Machine-learning estimates, not calculations

β-Ga2O3 (C2/m, No. 12), Re_Ga–Va_O center by ML-predicted HSE06 => binding energy of the complex (Re_Ga (q = +1) + Va_O (q = +2) ⇌ (Re_Ga-Va_O) (q = +3), positive = bound) -0.67 eV
monoclinic HfO2 (P21/c), Cd on Hf's site next to W on Hf's site by estimated HSE06 (remark: shallow levels aren't counted) => trap level Et − Ev (2+/1+) 0.6 eV
rutile SnO2 (P42/mnm, No. 136), I_O–S_O center by ML-predicted HSE06 => binding energy of the complex (I_O (q = +1) + S_O (q = 0) ⇌ (I_O-S_O) (q = +1), positive = bound) 0.4 eV
Hf1 O4 Zr1 (Pc, No. 7), N_i–O_i center, chemically ordered alloy by estimated HSE06 => binding energy of the complex (Fermi level at the host's own trapped hole's level, positive = bound) -1.1 eV
3C-SiC (F-43m), Be on C's site next to interstitial Cu by estimated HSE06 => binding energy of the complex (Be_C (q = 0) + Cu_i (q = +1) ⇌ (Be_C-Cu_i) (q = +1), positive = bound) 1.33 eV
monoclinic ZrO2 (P21/c), Ba on Zr's site next to Sr on Zr's site by ML-predicted HSE06 (remark: shallow levels aren't counted) => trap depth Ec − Et (0/2−) 3.62 eV
rhombohedral LiTaO3 (R3c, No. 161), vacancy-assisted diffusion of substitutional N on O sites, +3 charge state by ML-estimated r2SCAN => migration barrier 1.66 eV
α-quartz SiO2 (P3221), Ga on Si's site next to Na on Si's site by ML-HSE06 (remark: shallow levels aren't counted) => trap level Et − Ev (3−/4−) 5.15 eV
GaSb-I, Ti_Ga–Zr_Ga center by ML-predicted HSE06 (remark: shallow levels aren't counted) => trap level Et − Ev (2+/0) 0.69 eV
zincblende AlAs (F-43m, No. 216), vacancy-assisted diffusion of substitutional Ga on Al sites, -3 charge state by ML-r2SCAN => migration barrier 1.95 eV
alpha-quartz GeO2 (P3121, No. 152), Mg_Ge–Y_Ge center by ML-predicted HSE06 => binding energy of the complex (EF at midgap, positive = bound) 1.3 eV
wurtzite GaN (P63mc), vacancy of N next to interstitial Be by surrogate HSE06 (remark: shallow levels aren't counted) => trap level Et − Ev (3+/1+) 1.56 eV
InGaZnO4 (P2/m), Ge on Ga's site next to N on O's site, an ordered alloy by estimated HSE06 => binding energy of the complex (Ge_Ga (q = +1) + N_O (q = +5) ⇌ (Ge_Ga-N_O) (q = +6), positive = bound) -1.87 eV
diamond cubic Si (Fd-3m), interstitial C next to interstitial Ni by estimated HSE06 (remark: shallow levels aren't counted) => trap level Et − Ev (1+/0) 0.18 eV
theta-Al2O3, Cl_O–Si_Al center by ML-predicted HSE06 => binding energy of the complex (neutral pair from neutral constituents, positive = bound) 1.97 eV
zircon-type HfSiO4 (I41/amd, No. 141), migration of the Al interstitial, -1 charge state by ML-estimated HSE06 => migration barrier 1.09 eV
anatase (TiO2), F_O–Ni_i center by estimated HSE06 => binding energy of the complex (F_O (q = +1) + Ni_i (q = +2) ⇌ (F_O-Ni_i) (q = +3), positive = bound) -0.25 eV
diamond (C), P_C–Fe_i center by ML-estimated HSE06 (remark: shallow levels aren't counted) => trap level Et − Ev (2+/1+) 2.24 eV
2H-MoS2 (P63/mmc, No. 194), Lu_Mo–N_S center by estimated HSE06 (remark: shallow levels aren't counted) => trap depth Ec − Et (1−/2−) 0.6 eV
zincblende InP (F-43m, No. 216), vacancy-assisted diffusion of substitutional W on In sites, neutral by ML-r2SCAN => migration barrier 2.16 eV
wurtzite AlN (P63mc, No. 186), Ga_N–Ta_Al center by estimated HSE06 => binding energy of the complex (Ga_N (q = -2) + Ta_Al (q = 0) ⇌ (Ga_N-Ta_Al) (q = -2), positive = bound) 1.55 eV
cubic CaF2, As_Ca–Ga_Ca center by ML-predicted HSE06 => binding energy of the complex (neutral pair from neutral constituents, positive = bound) 2.82 eV
rhombohedral LaAlO3, Lu_Al–Si_Al center by ML-estimated HSE06 => binding energy of the complex (neutral pair from neutral constituents, positive = bound) 0.13 eV
Si2N2O (Cmc21), Co migration by the interstitial mechanism, orthorhombic, charge +3 by ML-HSE06 => migration barrier 0.66 eV
bixbyite In2O3 (Ia-3), interstitial O next to interstitial vanadium (V, which isn't a vacancy) by ML-estimated HSE06 (remark: shallow levels aren't counted) => trap level Et − Ev (3+/1+) 1.19 eV
wurtzite ZnO (P63mc), Cl on O's site next to Ga on O's site by ML-estimated HSE06 (remark: shallow levels aren't counted) => trap level Et − Ev (4+/2+) 0.54 eV
cubic Sc2O3 (Ia-3), Sb on Sc's site next to interstitial N by ML-estimated HSE06 (remark: shallow levels aren't counted) => trap level Et − Ev (4+/3+) 1.14 eV
zincblende BAs (F-43m, No. 216), migration of the Ge interstitial, neutral by ML-predicted r2SCAN => migration barrier 1.48 eV
h-BN (P63/mmc), F on N's site next to interstitial H by surrogate HSE06 => binding energy of the complex (EF at the VBM, positive = bound) -1.41 eV
periclase (MgO), Sn_Mg–Y_Mg center by ML-predicted HSE06 => binding energy of the complex (neutral pair from neutral constituents, positive = bound) 0.79 eV
zincblende GaAs, Se_As–W_Ga center by ML-HSE06 => binding energy of the complex (Se_As (q = +1) + W_Ga (q = +1) ⇌ (Se_As-W_Ga) (q = +2), positive = bound) -0.07 eV
WC-type TaN (P-6m2, No. 187), vacancy-assisted diffusion of substitutional vanadium on N sites by ML-estimated r2SCAN => migration barrier 4.73 eV